Surrogate-model predictions

crystal, space group, system, functional, result
WS2, P63/mmc, "Ga interstitial in the +1 charge state, bulk 2H", ML-r2SCAN, energy barrier for diffusion (excluding formation) 1.28 eV
ZnTe, F-43m, "interstitial Mn atom with charge +1, zinc-blende", ML-r2SCAN, migration enthalpy 0.45 eV